crystal, space group, theory, result
RaReF₆, "R3̄m, rhombohedral", ML-DFT (r2SCAN), theoretical minimum κL 0.588 W/m-K
TiTaB₂, "I4₁md, tetragonal", ML-DFT (r2SCAN), elastic constant C12 138 GPa
Pnnm RuP2(001) on P63mc GaN(10-10), -, ML-r²SCAN+rVV10, shortest distance across the interface 1.74 Å
K₂Mg₃Al₂F₁₄, "I4̄2m, tetragonal", ML-DFT (r2SCAN), vib. free energy (100 K) 57.9 meV atom⁻¹